Rough figures, taken from calculations and perturbed at random.

Property: energy of the highest-lying transition state in which the impurity atom moves; system: vacancy-assisted diffusion of substitutional Co on Ni sites in orthorhombic nickel monosilicide; approximate r2SCAN value: about 2.80 eV.
The table lists the approximate r2SCAN energy of the highest-lying transition state in which the impurity atom moves for vacancy-assisted diffusion of substitutional Ni on Ti sites in rocksalt titanium carbide (remark: The search reached its limit of time before it had tried every likely hop, so a lower path is likelier than usual; The C atoms round a vacancy of Ti can bond to each other in many ways, of which a search meets only some) as 5.9 eV.
For a system consisting of vacancy-assisted diffusion of substitutional N on C sites in diamond-cubic carbon (net charge 0, unpaired electrons: 1), the approximate r2SCAN energy of the highest-lying transition state in which the impurity atom moves is about 4.48 eV.
Based on approximate r2SCAN, the energy of the highest-lying transition state in which the impurity atom moves for vacancy-assisted diffusion of substitutional Zn on Ti sites in rocksalt titanium nitride is estimated at about 1.00 eV.
Applied to vacancy-assisted diffusion of substitutional vanadium on Ag sites in fcc silver, approximate r2SCAN gives the energy of the highest-lying transition state in which the impurity atom moves as about 0.16 eV.
Approximate r2SCAN energy of the highest-lying transition state in which the impurity atom moves for vacancy-assisted diffusion of substitutional F on O sites in rutile titanium dioxide (triply positive) (remark: The guest and the vacancy have formal charges of one sign, so they may repel, and be kept together only by the definition): 1.2 eV.
The energy of the highest-lying transition state in which the impurity atom moves that approximate r2SCAN assigns to vacancy-assisted diffusion of substitutional Cu on Cd sites in zincblende cadmium telluride (doubly negative, unpaired electrons: 1) is 1.13 eV.
The value we adopt for the approximate r2SCAN energy of the highest-lying transition state in which the impurity atom moves of vacancy-assisted diffusion of substitutional Hf on Al sites in wurtzite aluminum nitride (doubly negative) is about 0.88 eV.
